A fitted model's guesses for materials that may not exist (not first-principles results)

According to ML-r2SCAN meta-GGA, Sc12Cu5Ba (Immm) has a transport spin polarisation of 1 %. According to ML-r2SCAN meta-GGA, RaZr5NiO4 (C2/c) has a transport spin polarisation of 4 %. At the ML-r2SCAN meta-GGA level, La5FeNi3Pd12Rh3 (R-3m) shows a transport spin polarisation of 14 %. According to ML-r2SCAN meta-GGA, CrSb2Te4 (C2/m) has a transport spin polarisation of 81 %. At the ML-r2SCAN meta-GGA level, NiCu6Au5 (Immm) shows a transport spin polarisation of 26 %. At the ML-r2SCAN meta-GGA level, CaFe5Co6 (R-3m) shows a transport spin polarisation of 87 %. According to ML-r2SCAN meta-GGA, Co2Pd2Pt (Immm) has a transport spin polarisation of 41 %. At the ML-r2SCAN meta-GGA level, Y4IrPd3 (P4/mmm) shows a transport spin polarisation of 12 %. At the ML-r²SCAN+rVV10 level, Na2PaUSe4 (P2/m) shows a transport spin polarisation of 87 %. According to ML-r2SCAN meta-GGA, Ir2Sb (P4/nmm) has a transport spin polarisation of 23 %. According to ML-r2SCAN meta-GGA, BaGaNi14 (P4/mmm) has a transport spin polarisation of 56 %. According to ML-r2SCAN meta-GGA, CrTiS3 (R-3) has a transport spin polarisation of 96 %.